Properties predicted by machine learning for materials that may not exist.

Q: What does ML-r2SCAN+rVV10 with HSE06 band edges give for the tetragonal BaWO₄ (001)/cubic SnTe (111) heterointerface?
A: The valence offset (film less substrate) is -4.54 eV.

Q: What does ML-r2SCAN+rVV10 with HSE06 band edges give for the cubic CaS (100)/half-Heusler HoAuSn (110) heterointerface, coincidence cell 2 (remark: 4f levels left out)?
A: The valence offset (film less substrate) is -2.77 eV.

Q: What does ML-r2SCAN+rVV10 with HSE06 band edges give for P63mc AlN(10-10) on Fddd RuAl2(001)?
A: The valence offset (film less substrate) is -3.10 eV.

Q: What does ML-r2SCAN+rVV10 with HSE06 band edges give for the Ruddlesden-Popper Ba₂ZrS₄ (001)/monoclinic Ba₃P₁₄ (011) heterointerface?
A: The valence offset (film less substrate) is 0.04 eV.

Task: estimate the ML-r2SCAN+rVV10 with HSE06 band edges result for the rhombohedral BaTiO₃ (112̄0)/SiO₂ (001) [I4̄2d] heterointerface.
Answer: valence offset (film less substrate) 1.92 eV

Q: What does ML-r2SCAN+rVV10 with HSE06 band edges give for the orthorhombic LaAsTe (101)/α-SrTa₂O₆ (001) heterointerface, coincidence cell 4?
A: The valence offset (film less substrate) is 4.20 eV.

Task: estimate the ML-r2SCAN+rVV10 with HSE06 band edges result for the hexagonal LaSeF (101̄0)/hexagonal GaN (112̄0) heterointerface.
Answer: valence offset (film less substrate) 0.60 eV

Task: estimate the ML-r2SCAN+rVV10 with HSE06 band edges result for the cubic Rb₂SnCl₆ (100)/rhombohedral BaSnF₆ (101̄0) heterointerface.
Answer: valence offset (film less substrate) 3.99 eV

Q: What does ML-r2SCAN+rVV10 with HSE06 band edges give for the tetragonal ZnF₂ (100)/tetragonal InGaP₂ (100) [zincblende (110)] heterointerface?
A: The valence offset (film less substrate) is -4.22 eV.

Q: What does ML-r2SCAN+rVV10 with HSE06 band edges give for the trigonal HfS₂ (0001)/ε-GaSe (0001) heterointerface?
A: The valence offset (film less substrate) is -1.32 eV.

Task: estimate the ML-r2SCAN+rVV10 with HSE06 band edges result for the cubic Cs₂PbCl₆ (110)/cubic Si (110) heterointerface.
Answer: valence offset (film less substrate) -1.86 eV

Q: What does ML-r2SCAN+rVV10 with HSE06 band edges give for the cubic CsPbBr₃ (100)/cubic BP (110) heterointerface?
A: The valence offset (film less substrate) is 0.43 eV.

Task: estimate the ML-r2SCAN+rVV10 with HSE06 band edges result for the cubic CaS (100)/monoclinic Ga₂O₃ (100) heterointerface.
Answer: valence offset (film less substrate) 2.24 eV

Task: estimate the ML-r2SCAN+rVV10 with HSE06 band edges result for the tetragonal Ca₄Sb₂O (001)/cubic CsF (110) heterointerface.
Answer: valence offset (film less substrate) 5.66 eV

Q: What does ML-r2SCAN+rVV10 with HSE06 band edges give for the orthorhombic BaGeO₃ (001)/tetragonal SnO (001) heterointerface?
A: The valence offset (film less substrate) is -2.91 eV.

Q: What does ML-r2SCAN+rVV10 with HSE06 band edges give for the rhombohedral AgScO₂ (0001)/orthorhombic CsO (011) heterointerface?
A: The valence offset (film less substrate) is -0.57 eV.

Q: What does ML-r2SCAN+rVV10 with HSE06 band edges give for the cubic ZnSe (110)/tetragonal Ga₂AsP (001) [zincblende (100)] heterointerface?
A: The valence offset (film less substrate) is -0.72 eV.

Q: What does ML-r2SCAN+rVV10 with HSE06 band edges give for I4/mcm TlInSe2(100) on R-3m RbLaSe2(10-11)?
A: The valence offset (film less substrate) is 0.42 eV.

Task: estimate the ML-r2SCAN+rVV10 with HSE06 band edges result for the orthorhombic Sr₂Si (001)/tetragonal AlInP₂ (001) [zincblende (100)] heterointerface.
Answer: valence offset (film less substrate) 0.88 eV

Task: estimate the ML-r2SCAN+rVV10 with HSE06 band edges result for Fm-3m Ba2MgWO6(100) on P3221 SiO2(10-10), fit 2.
Answer: valence offset (film less substrate) 1.35 eV

Task: estimate the ML-r2SCAN+rVV10 with HSE06 band edges result for the ferroelectric orthorhombic ZrO₂ (110)/cubic CaF₂ (110) heterointerface.
Answer: valence offset (film less substrate) 2.81 eV

Q: What does ML-r2SCAN+rVV10 with HSE06 band edges give for P-3m1 CaMg2Sb2(10-11) on P-4m2 InGaAs2(001) [zincblende (100)]?
A: The valence offset (film less substrate) is 0.02 eV.

Q: What does ML-r2SCAN+rVV10 with HSE06 band edges give for the triclinic Ca₂V₂O₇ (101)/cubic PbS (100) heterointerface?
A: The valence offset (film less substrate) is -3.54 eV.

Q: What does ML-r2SCAN+rVV10 with HSE06 band edges give for the hexagonal Si₃N₄ (0001)/rhombohedral MoS₂ (0001) heterointerface?
A: The valence offset (film less substrate) is 0.00 eV.

Q: What does ML-r2SCAN+rVV10 with HSE06 band edges give for the cubic ZrO₂ (110)/fluorite-type UN₂ (110) heterointerface?
A: The valence offset (film less substrate) is -1.60 eV.

Q: What does ML-r2SCAN+rVV10 with HSE06 band edges give for P42/mnm TiO2(100) on F-43m InP(100), fit 2?
A: The valence offset (film less substrate) is -2.47 eV.

Task: estimate the ML-r2SCAN+rVV10 with HSE06 band edges result for the pyrite-type PtAs₂ (100)/cubic AlP (100) heterointerface.
Answer: valence offset (film less substrate) 0.97 eV

Q: What does ML-r2SCAN+rVV10 with HSE06 band edges give for the orthorhombic LaYO₃ (100)/α-Rh₂O₃ (0001) heterointerface?
A: The valence offset (film less substrate) is -1.09 eV.

Q: What does ML-r2SCAN+rVV10 with HSE06 band edges give for Fm-3m NaCl(100) on C2/m As2Te3(001)?
A: The valence offset (film less substrate) is -2.82 eV.

Task: estimate the ML-r2SCAN+rVV10 with HSE06 band edges result for the cubic SrF₂ (110)/tetragonal Cu₂ZnGeS₄ (001) heterointerface.
Answer: valence offset (film less substrate) -4.49 eV

Q: What does ML-r2SCAN+rVV10 with HSE06 band edges give for the orthorhombic ScAlN₂ (110) [wurtzite (10-10)]/hexagonal LaSeF (101̄0) heterointerface?
A: The valence offset (film less substrate) is -0.08 eV.

Q: What does ML-r2SCAN+rVV10 with HSE06 band edges give for the cubic SiGe (110)/tetragonal BiOBr (001) heterointerface?
A: The valence offset (film less substrate) is 2.80 eV.